- Hf0.46Zr0.38Al0.16O1.1N0.54 glass: ML-r2SCAN with HSE06's shift (remark: a learned potential made the glass; this method failed a lab check) estimated Tauc gap 3.51 eV
- (In2O3)0.493(SnO2)0.343(SiO2)0.119(WO3)0.045 glass: ML-r2SCAN with HSE06's shift (remark: a learned potential made the glass; this method failed a lab check) estimated Tauc gap 2.54 eV
- HfO2–B2O3–ZrO2 glass (88.5 mol% HfO2, 4.2 mol% B2O3, 7.3 mol% ZrO2): ML-r2SCAN with HSE06's shift (remark: a learned potential made the glass; this method failed a lab check) estimated Tauc gap 5.43 eV
- Si0.42Ba0.41B0.17O1.08N0.29 glass: ML-r2SCAN with HSE06's shift (remark: a learned potential made the glass; this method failed a lab check) estimated Tauc gap 4.78 eV
- Ta29Si19Te52 glass (at.%): ML-r2SCAN with HSE06's shift (remark: a learned potential made the glass; this method failed a lab check) estimated Tauc gap 1.43 eV
- Se85S15 glass (at.%): ML-r2SCAN with HSE06's shift (remark: a learned potential made the glass; this method failed a lab check) estimated Tauc gap 1.54 eV
- In8Te46Se46 glass (at.%): ML-r2SCAN with HSE06's shift (remark: a learned potential made the glass; this method failed a lab check) estimated Tauc gap 0.70 eV
- SiO2–Na2O–TiO2 glass (86.6 mol% SiO2, 7 mol% Na2O, 6.4 mol% TiO2): ML-r2SCAN with HSE06's shift (remark: a learned potential made the glass; this method failed a lab check) estimated Tauc gap 4.88 eV
- (B2O3)0.351(SiO2)0.324(TiO2)0.324 glass: ML-r2SCAN with HSE06's shift (remark: a learned potential made the glass; this method failed a lab check) estimated Tauc gap 4.78 eV
- Zr0.69W0.31O0.95N0.91 glass: ML-r2SCAN with HSE06's shift (remark: a learned potential made the glass; this method failed a lab check) estimated Tauc gap 2.96 eV
- amorphous Ba78Mo14Ti8 oxide: ML-r2SCAN with HSE06's shift (remark: a learned potential made the glass; this method failed a lab check) estimated Tauc gap 3.88 eV
- amorphous Si68Al32 oxynitride with 70% N: ML-r2SCAN with HSE06's shift (remark: a learned potential made the glass; this method failed a lab check) estimated Tauc gap 4.84 eV
- amorphous Y48Al26Ge26 oxide: ML-r2SCAN with HSE06's shift (remark: a learned potential made the glass; this method failed a lab check) estimated Tauc gap 5.19 eV
- As7Te60Se33 glass (at.%): ML-r2SCAN with HSE06's shift (remark: a learned potential made the glass; this method failed a lab check) estimated Tauc gap 0.64 eV
- As19Sb11Se70 glass (at.%): ML-r2SCAN with HSE06's shift (remark: a learned potential made the glass; this method failed a lab check) estimated Tauc gap 1.35 eV
- (Ta2O5)0.52(Bi2O3)0.27(Y2O3)0.21 glass: ML-r2SCAN with HSE06's shift (remark: a learned potential made the glass; this method failed a lab check) estimated Tauc gap 4.22 eV